{"formula": "Mo1 Pt6 Sb1", "sg": "P4/mmm", "xc": "ML-r2SCAN", "Im ε_inter at ħω = 1 eV": 38.5}